Properties predicted by machine learning.

With ML-DFT-r2SCAN, we obtain for a-SiO2/a-HfO2 (oxide layer: 75% W + 25% Nb) (remark: a learned potential made the glass; this method failed a lab check; the HfO2 is largely crystalline) a ΔVT of -0.204 V. With ML-DFT-r2SCAN, we obtain for largely disordered PdY on amorphous ZrO2 (remark: a learned potential made the glass; this method failed a lab check) an effective work function of 3.51 eV. Calculations on TiCu2Al on O-terminated diamond(111) with ML-r2SCAN with HSE06 band edges (remark: this method failed a lab check) yield an n-type Schottky barrier height of 3.29 eV. With ML-DFT-r2SCAN, we obtain for B2Pd2Rh11Ti16Zn3 (P4/mbm) a formation energy from the elements of -0.71 eV/atom. Calculations on BBrO4 (P21/c) with ML-DFT-HSE06 yield a predicted band gap of 5.70 eV. Calculations on Br3HO2Rb4Sn (I-42m) with ML-r2SCAN+rVV10 yield a hole mass of 8.6 m_e. Calculations on CaP2 (Pna21) with ML-DFT-r2SCAN yield a r2SCAN-BTE orientationally averaged lattice thermal conductivity at room temperature in the isotopically pure limit of 2.23 W/(m K). With ML-DFT-HSE06, we obtain for the (101) surface of Ca2ZnN2 (I4/mmm) (from the bulk band edges) an ionization potential (IP) of 2.37 eV.